These calculated values have been blurred a little, so none is exact

Hf0.5Zr0.5O2 in hafnia's polar orthorhombic form, with Hf and Zr in alternate (001) planes, complex of Al in place of one Zr atom and Ta in place of one Hf atom by approximate HSE06 (remark: some electrons of Al_Zr–Ta_Hf(-3) may be the host's own) -> ε(-2/-3) above the valence band maximum 5.29 eV
4H-SiC, Be_Si-Ti_Si complex by approximate HSE06 -> energy of the 0/-1 transition above the valence band top -0.05 eV
hexagonal La2O3 [P-3m1], missing lanthanum atom paired with a V_O vacancy by approximate HSE06 (remark: the host may rearrange around v_La–v_O(+2); a lower state of v_La–v_O(+2) may be missing; the host may rearrange around v_La(0)) -> binding energy (positive if they attract) (v_La(0) + v_O(+2) → v_La–v_O(+2)) 0.91 eV
diamond cubic Si, interstitial C beside substitutional P on the Si sublattice by approximate HSE06 -> (+1/0) level measured from the valence band maximum 0.39 eV
In2O3 [Ia-3], C migration by the vacancy mechanism, bixbyite, on O's site, paired with a vacancy of O, charge 0 by approximate r2SCAN (remark: r2SCAN's barrier changed by -0.36 eV from the smaller supercell to the larger, so it may not be converged in the cell's size) -> migration energy (at least along [1 1 1]) 1.97 eV
InGaZnO4 [P2/m], single W atom replacing In next to substitutional Zn on the Ga site, an ordered alloy by approximate HSE06 -> energy gain upon W_In(+1) + Zn_Ga(-1) → W_In–Zn_Ga(0) 0.6 eV
theta-Al2O3 [C2/m], single O vacancy immediately neighbouring a single O vacancy by approximate HSE06 -> ε(0/-1) − E_V 6.74 eV
ZnTe [F-43m], Cu migration by the interstitial mechanism, zinc-blende, charge +1 by approximate r2SCAN -> migration barrier (in all three dimensions) 0.25 eV
monoclinic HfO2 [P21/c], C on O's site next to interstitial Li by approximate HSE06 (remark: at or just beyond a band edge in HSE06) -> thermodynamic charge transition level (-1/-3) from the valence band 5.84 eV
ZrSiO4 [I41/amd], nearest-neighbor pair of substitutional nitrogen on the oxygen sublattice and lanthanum substituting for zirconium by approximate HSE06 -> binding energy of the pair in charge state +1 0.97 eV
sphalerite (ZnS), first-neighbour pair formed by one H atom in an interstitial position and a single Zn vacancy by approximate HSE06 (remark: the host may rearrange around v_Zn–H_i(+1); the host may rearrange around v_Zn(+1)) -> binding energy evaluated at the valence band's top 1.18 eV
hafnon (HfSiO4), Si substituting for Hf with a single F atom replacing O as its nearest neighbour by approximate HSE06 (remark: F_O–Si_Hf(-5) can rearrange into a lower defect; some electrons of F_O–Si_Hf(-5) may be the host's own; F_O–Si_Hf(-5) may not be converged; the host may rearrange around F_O(-1)) -> energy lowering upon pairing, F_O(-1) + Si_Hf(-2) + 2 e⁻ → F_O–Si_Hf(-5) -0.06 eV
zinc-blende GaAs [F-43m], first-neighbour pair formed by Mg occupying one Ga site and a single Zn atom replacing Ga by approximate HSE06 (remark: Mg_Ga–Zn_Ga(-1) may not be converged) -> binding energy (positive if they attract) (Mg_Ga(-1) + Zn_Ga(-1) + h⁺ → Mg_Ga–Zn_Ga(-1)) -0.38 eV
zinc-blende InP [F-43m], P atom occupying an In site next to substitutional Si on the In sublattice by approximate HSE06 -> charge transition level (+2/+1) below the conduction band minimum 0.66 eV
β-Ga2O3 [C2/m], Be at a site normally held by Ga adjacent to the H_i defect by approximate HSE06 -> thermodynamic +1/0 level above the valence band 0.32 eV
β-Si3N4, complex of Ge in place of one Si atom and a missing Si atom by approximate HSE06 (remark: Ge_Si–v_Si can rearrange into a lower defect) -> transition level above valence band (0/-1) 1.22 eV
In0.5Ga0.5As, with In and Ga in alternate (001) planes (the real alloy is mostly random), one Si atom in place of a host In atom next to one H atom in an interstitial position by approximate HSE06 -> transition level above valence band (+2/0) 0.7 eV
α-quartz SiO2, As_Si-H_i pair by approximate HSE06 -> fixed-charge binding energy for As_Si(-1) + H_i(-1) → As_Si–H_i(-2) -0.65 eV
diamond-cubic Ge [Fd-3m], nearest-neighbor pair of Sn on the Ge site and P replacing a Ge atom by approximate HSE06 -> stabilization energy of the pair in P_Ge(+1) + Sn_Ge(0) → P_Ge–Sn_Ge(+1) 1 eV
cubic Y2O3 [Ia-3], Y monovacancy directly beside one Ca atom in place of a host Y atom by approximate HSE06 (remark: Ca_Y–v_Y(-4) may not be converged) -> binding energy of the complex formed via Ca_Y(-1) + v_Y(-3) → Ca_Y–v_Y(-4) -0.85 eV
MgO [Fm-3m], Ti on Mg's site next to a vacancy of O by approximate HSE06 (remark: Ti_Mg–v_O(+4) may not be converged) -> binding energy at E_F = the valence band's top -1.64 eV
WSe2 [P63/mmc], Fe atom at an interstitial site in the +1 charge state, bulk 2H, unpaired electrons: 3 by approximate HSE06 -> migration barrier (within the (0 0 1) plane) 0.65 eV
antiferrodistortive SrTiO3, Al_Ti-Sc_Ti pair by approximate HSE06 (remark: sensitive to the host's soft mode; the perfect host can distort, which the reference lacks; the host may rearrange around Al_Ti–Sc_Ti(0)) -> ε(0/-2) above the valence band maximum 1.21 eV
wurtzite BeO [P63mc], nearest-neighbour configuration of the F-on-O substitution and the Be monovacancy by approximate HSE06 -> (0/-1) level measured from the valence band maximum 1.41 eV
zinc-blende AlAs, substitutional Te on the As sublattice beside an O_As substitution by approximate HSE06 (remark: the host may rearrange around O_As–Te_As(0)) -> complex binding energy with E_F at the conduction band's bottom 0.97 eV
wurtzite GaN, Sc on Ga's site next to interstitial Be by approximate HSE06 -> pair binding energy for a Fermi level at mid-gap 0.66 eV
rhombohedral LaAlO3 [R-3c], Ca occupying one La site directly beside N at a site normally held by O by approximate HSE06 (remark: Ca_La–N_O(+5) may not be converged) -> +5/+4 ionization level above the VBM -0.01 eV
Al [Fm-3m], Mg_Al + V_Al complex, fcc by approximate r2SCAN -> diffusion barrier (in all three dimensions) 0.16 eV
rutile SnO2 [P42/mnm], interstitial H beside a Ga_Sn substitution by approximate HSE06 -> binding energy when E_F lies at the conduction band's bottom 1.1 eV
monoclinic ZrO2, Si_Zr-O_i pair by approximate HSE06 -> fixed-charge binding energy (q = -2) 0.75 eV
molybdenite (MoS2) [P63/mmc], Ti_Mo substitutional defect immediately neighbouring N substituting for S by approximate HSE06 -> binding energy with pair and constituents neutral 0.54 eV
GeO2 [P42/mnm], +3 state of Fe atom at an interstitial site, rutile, unpaired electrons: 1 by approximate HSE06 (remark: By the program's test, r2SCAN's top is a crossing of two electronic states, and not a smooth saddle; If the spin changes on the way, to 3 unpaired electrons, the barrier in r2SCAN in the smaller cell could be as low as 1.03 eV; If the spin changes on the way, to 5 unpaired electrons, the barrier in r2SCAN could be as low as 0.42 eV; In HSE06 the form with 5 unpaired electrons is 0.19 eV lower, and its own barrier is 0.32 eV) -> migration barrier (along [0 0 1]) 1.63 eV